# A fitted model's guesses for known or invented materials

Compound & Space group & Method & Total (electronic + ionic) dielectric constant \\
\hline
GeB2O5 & P21/c & ML-r2SCAN meta-GGA & 7.3 \\
ZnMg$_2$MoO$_6$ & R3 & ML-r2SCAN+U and HSE06 & 19.1 \\